Estimates, from a fitted model

compound | ML-estimated bandgap [eV]
Li1 O8 Sb5: 3.2
C2/m Li2Ca2Mg2Si1.9Ge0.1N6: 4.1
CaSF: 2.9
Sb2Te2.29Se0.71: 0.33
barium samarium indium oxide (Ba3SmInO6): 3.8
Sb1.9Sm0.1Te3: 0.27
cobalt manganese bromide (Co0.95Mn0.05Br2): 3.7
F3 Hg4 Sb2: 1.2
I4/mcm Rb2Mg(GeSe3)2: 2.1
O7 Sc2 Ta3: 1.1
Gd1 H1 O5 Se1 (P2_1/c): 5.0
calcium strontium oxide (Ca0.96Sr0.04O): 6.8
Sr8.007Si0.03Ge2.013Bi7.949Se24: 0.71
copper lead oxide (CuPbO3): 1.6
Rb3CoC6N5.96O0.04: 4.4
Na0.6K2.4TeF: 3.5
Ge1 Hg3 S8 Sb2: 2.0
calcium yttrium sodium selenide (CaYNaSe3): 3.2
promethium thallium oxide (Pm1.99Tl0.01O3): 4.9
Ca0.5Cd0.5HBr: 4.1
Na2.4Li0.6BiO4: 2.7
Na2 S3 Se1 (P2_1/c): 2.3
I-4 BeTeO4: 3.9
CsSbS2.99Se0.01: 2.2